ML-r2SCAN predicts that Y3ScRh4 in P4/mmm has a spectral width of the hyperbolic regime of 0.000 eV.